These calculated values have been blurred a little, so none is exact.

The approximate r2SCAN meta-GGA number for the highest saddle-point energy for solute jumps of C migration by the vacancy mechanism in Ge (Fd-3m, diamond-cubic, on Ge's site, paired with a vacancy of Ge, charge 0) (remark: The final single points moved r2SCAN's barrier by -0.16 eV, so it depends on the k-points, or on which electronic state a run finds; At the lowest form or the saddle a carrier is only weakly bound, and spreads over much of the supercell) is about 2.30 eV.
Approximate r2SCAN meta-GGA | diffusion of Si-site Se via Si vacancies in hexagonal SiC (P6_3mc, 4H, 1+ charge state, unpaired electrons: 1) | highest saddle-point energy for solute jumps | 5.3 eV
Method: approximate r2SCAN meta-GGA; property: highest saddle-point energy for solute jumps; structure: diffusion of Ni-site Mn via Ni vacancies in Ni; value: about 0.64 eV.
For the highest saddle-point energy for solute jumps of diffusion of W-site Ga via W vacancies in W, approximate r2SCAN meta-GGA yields 0.28 eV.
We report the approximate r2SCAN meta-GGA highest saddle-point energy for solute jumps for diffusion of W-site Ta via W vacancies in W as about 1.77 eV.
With approximate r2SCAN meta-GGA, the highest saddle-point energy for solute jumps for diffusion of Zn-site Ni via Zn vacancies in cubic ZnS (F-43m, zinc-blende, 2- charge state, unpaired electrons: 2) is about 0.70 eV.
This section concerns diffusion of In-site Ge via In vacancies in InP (2- charge state), whose highest saddle-point energy for solute jumps in approximate r2SCAN meta-GGA is about 2.63 eV.
With approximate HSE06 hybrid DFT, the highest saddle-point energy for solute jumps for C migration by the vacancy mechanism in SiO2 (P3221, α-quartz, on O's site, paired with a vacancy of O, charge -2) (remark: The r2SCAN search in the smaller supercell gave a path whose top lies 0.4 eV above this path's highest saddle in that same cell; In r2SCAN a form with the empty site further from the guest, or the host further rearranged, lies up to 0.8 eV below the lowest compact form; The r2SCAN search in 72 sites also met a path whose top is at only about 4.2 eV; The lowest form's or the saddle's largest moves, in the smaller cell and then in HSE06, add up to over 0.8 Å, so HSE06's value is less sure) is 4.5 eV.
Our approximate r2SCAN meta-GGA estimate of the highest saddle-point energy for solute jumps for diffusion of Ti-site Ni via Ti vacancies in cubic TiC (Fm-3m, rock-salt) (remark: The search reached its limit of time before it had tried every likely hop, so a lower path is likelier than usual; The C atoms round a vacancy of Ti can bond to each other in many ways, of which a search meets only some) is about 5.86 eV.
Based on approximate r2SCAN meta-GGA, the highest saddle-point energy for solute jumps for diffusion of Ga-site Zn via Ga vacancies in monoclinic Ga2O3 (C2/m, β-phase, 4- charge state) (remark: The guest and the vacancy have formal charges of one sign, so they may repel, and be kept together only by the definition) is estimated at 1.1 eV.
Approximate HSE06 hybrid DFT puts the highest saddle-point energy for solute jumps for diffusion of Zn-site In via Zn vacancies in cubic ZnS (F-43m, zinc-blende, 1- charge state) at 1.0 eV.
For reference, the approximate HSE06 hybrid DFT highest saddle-point energy for solute jumps for diffusion of O-site F via O vacancies in monoclinic Al2O3 (C2/m, θ-phase, 1+ charge state) (remark: At the highest saddle the closed shell isn't the lowest electronic state) is about 4.37 eV.
The predicted highest saddle-point energy for solute jumps for diffusion of Y-site La via Y vacancies in rhombohedral YOF (R-3m, rhombohedral, 3- charge state), using approximate r2SCAN meta-GGA, is 3.72 eV.
Turning to diffusion of Sn-site Ga via Sn vacancies in tetragonal SnO2 (P4_2/mnm, rutile, 5- charge state) (remark: r2SCAN's barrier changed by -0.32 eV from the smaller supercell to the larger, so it may not be converged in the cell's size; The guest and the vacancy have formal charges of one sign, so they may repel, and be kept together only by the definition), the approximate HSE06 hybrid DFT highest saddle-point energy for solute jumps amounts to 1.73 eV.
Turning to Se migration by the vacancy mechanism in AlAs (F-43m, zinc-blende, on As's site, paired with a vacancy of As, charge -2), the approximate r2SCAN meta-GGA highest saddle-point energy for solute jumps amounts to 2.6 eV.
If approximate HSE06 hybrid DFT is used for diffusion of O-site F via O vacancies in tetragonal HfSiO4 (I4_1/amd, zircon-type, 3+ charge state) (remark: The guest and the vacancy have formal charges of one sign, so they may repel, and be kept together only by the definition; The r2SCAN search in 324 sites also met a path whose top is at only about 1.7 eV), the resulting highest saddle-point energy for solute jumps is about 2.7 eV.
Based on approximate HSE06 hybrid DFT, the highest saddle-point energy for solute jumps for diffusion of O-site Cl via O vacancies in tetragonal ZrSiO4 (I4_1/amd, zircon-type, 3+ charge state) is estimated at 3.54 eV.
